Estimates for ideal, clean interfaces

We ran ML-predicted r2SCAN+rVV10 on Nb2Se(001) grown on Th(110) and found that its W_sep is 1.81 J m⁻². When Ag2SeO4(001) grown on SrAu2O4(100) is calculated with ML-predicted r2SCAN+rVV10, the W_sep is 1.58 J m⁻². When I4/mmm TiAl3(001) on P-3m1 Nd2O2Se(01-11) is calculated with ML-predicted r2SCAN+rVV10 (remark: this method failed a lab check: work of separation), the W_sep is 1.58 J m⁻². When TaNi3(010) grown on DyH2(110) is calculated with ML-predicted r2SCAN+rVV10, the W_sep is 2.92 J m⁻². We ran ML-predicted r2SCAN+rVV10 on Ti(10-11) grown on Fe3Al2Si4(010) and found that its W_sep is 4.07 J m⁻². When VB(010) grown on CaTe(100) is calculated with ML-predicted r2SCAN+rVV10 (remark: this method failed a lab check: work of separation), the W_sep is 1.4 J m⁻². When NbP(001) grown on GaF3(10-14) is calculated with ML-predicted r2SCAN+rVV10 (remark: this method failed a lab check: work of separation), the W_sep is 2.39 J m⁻². We ran ML-predicted r2SCAN+rVV10 on Mo2GaC(10-10) grown on MgAu(110) and found that its W_sep is 1.5 J m⁻². We ran ML-predicted r2SCAN+rVV10 on Ni3N(0001) grown on Mo(111) and found that its W_sep is 4.63 J m⁻². We ran ML-predicted r2SCAN+rVV10 on TaO2(100) grown on LiPd(10-10) and found that its W_sep is 1.17 J m⁻². We ran ML-predicted r2SCAN+rVV10 on Pm-3m NdZn(111) on P63/mmc MgMoN2(0001) (remark: this method failed a lab check: work of separation) and found that its W_sep is 2.55 J m⁻². We ran ML-predicted r2SCAN+rVV10 on Fm-3m HfC(100) on Fm-3m YSe(100) and found that its W_sep is 1.13 J m⁻². When a Cd(0001)/orthorhombic perovskite-type LaInO3(100) stack is calculated with ML-predicted r2SCAN+rVV10 (remark: this method failed a lab check: a work of adhesion's change between two substrates), the W_sep is 0.75 J m⁻². We ran ML-predicted r2SCAN+rVV10 on P63/mmc Ta2AlC(0001) on P42/mnm IrO2(110) and found that its W_sep is 5.05 J m⁻². We ran ML-predicted r2SCAN+rVV10 on ZnAl2O4(100) grown on cubic CdS(100) and found that its W_sep is 2.12 J m⁻². We ran ML-predicted r2SCAN+rVV10 on ThN(100) grown on KBrO3(11-20) (remark: this method failed a lab check: work of separation) and found that its W_sep is 6.47 J m⁻². When P6/mmm AlB2(0001) on P63/mmc Tb(10-10) is calculated with ML-predicted r2SCAN+rVV10, the W_sep is 3.92 J m⁻². When TaB(010) grown on PtS2(0001) is calculated with ML-predicted r2SCAN+rVV10 (remark: this method failed a lab check: work of separation), the W_sep is 2.96 J m⁻². When Mo2B(001) grown on TlBr(110) is calculated with ML-predicted r2SCAN+rVV10 (remark: this method failed a lab check: work of separation), the W_sep is 1.28 J m⁻². We ran ML-predicted r2SCAN+rVV10 on Yb(111) grown on Ag(100) and found that its W_sep is 2.06 J m⁻². When Pnma NiSi(001) on P6/mmm HfB2(0001) is calculated with ML-predicted r2SCAN+rVV10, the W_sep is 4.55 J m⁻². When I-42d CuBSe2(110) on I41/amd CaCrO4(101) is calculated with ML-predicted r2SCAN+rVV10, the W_sep is 0.84 J m⁻². We ran ML-predicted r2SCAN+rVV10 on Ca5P3O12F(0001) grown on InSb(111)A and found that its W_sep is 0.6 J m⁻². When In(001) grown on Ba2PCl(0001) is calculated with ML-predicted r2SCAN+rVV10 (remark: this method failed a lab check: work of separation), the W_sep is 0.35 J m⁻².